Rough figures, taken from calculations and perturbed at random.

For MgTe/CdSe1−xTex (x = 0.5625), strained to CdTe (001), the valence band offset (MgTe relative to CdSe0.4375Te0.5625) expected from approximate HSE06 + SOC is -0.44 eV.
For the valence band offset (MgGeAs2 relative to Ga2Te5) of the chalcopyrite MgGeAs2(110)/tetragonal Ga2Te5(101) heterojunction, approximate r2SCAN+rVV10 with HSE06 band edges yields about 0.6 eV.
For N_C–N_C in cubic diamond (carbon), the binding energy of the complex (energy cost of separating the pair) for E_F = E_v + E_g/2 at the approximate hybrid DFT (HSE06) level of theory is 2.1 eV.
For interstitial N (N_i) diffusion in zinc-blende ZnTe (F-43m, #216, q=0, unpaired electrons: 1) (remark: The search reached its limit of time before it had tried every likely hop, so a lower path is likelier than usual), the three-dimensional migration energy expected from approximate hybrid DFT (HSE06) is about 0.77 eV.
When the In0.5Ga0.5As/InP(001) interface is treated with approximate hybrid DFT (HSE06), the conduction band offset (In0.5Ga0.5As relative to InP) is -0.29 eV.
When orthorhombic Ru2Si(010) deposited on orthorhombic GeS(001) (remark: this method failed a lab check: a barrier's change between two metals on one substrate) is treated with approximate r2SCAN+rVV10 with HSE06 band edges, the p-type SBH is about 0.45 eV.
When interstitial Ti (Ti_i) diffusion in rhombohedral yttrium oxyfluoride (R-3m, #166, q=+4) (remark: r2SCAN's barrier changed by +0.55 eV from the smaller supercell to the larger, so it may not be converged in the cell's size; In r2SCAN a form with the displaced host atom further from the guest, or the host further rearranged, lies up to 0.8 eV below the lowest compact form; In r2SCAN the search met a form with two or more host atoms on other elements' sites, 3.5 eV under the path's top; The r2SCAN search in 96 sites also met a path whose top is at only about 2.0 eV) is treated with approximate DFT (r2SCAN), the upper-bound migration barrier for 3D percolation is about 4.81 eV.
[approximate DFT (r2SCAN)] The E_seg,min for the Al(Pb) alloy at 800 K is -1.32 eV.
Method: approximate HSE06 + SOC; property: valence band offset (AlAs0.5P0.5 relative to GaAs); structure: AlAs1−xPx (x = 0.5)/GaAs, strained to GaAs0.875P0.125 (001); value: -0.7 eV.
The upper-bound migration barrier for 3D percolation for Ar migration by the interstitial mechanism in SiC (P63mc, 4H, charge 0) (remark: At the highest saddle the closed shell isn't the lowest electronic state), according to approximate DFT (r2SCAN), is 3.55 eV.
For reference, the approximate DFT (r2SCAN) unrelaxed work of adhesion for the interface between Cr3Si and a-ZrO2 (remark: a learned potential made the glass) is 1.71 J m-2.
For germanium sitting on aluminum or indium sites where the In0.5Al0.5As layer meets the underlying InP(001) (1.43×10¹⁴ atoms/cm²), the site-energy difference ΔE (In0.5Al0.5As interior − InP interior) expected from approximate DFT (r2SCAN) is -0.22 eV.
With approximate DFT (r2SCAN), the E_seg,min for the Cu(Pb) alloy at 700 K is -1.6 eV.
Approximate hybrid DFT (HSE06) binding energy of the complex (energy cost of separating the pair) for n-type limit, E_F = E_c for Al_Zn–Va_Zn in sphalerite zinc telluride: 1.24 eV.
Approximate hybrid DFT (HSE06) predicts the binding energy of the complex (energy cost of separating the pair) for neutral defects for B_Si–C_Si in β-silicon nitride (P63/m, #176) to be 0.67 eV.
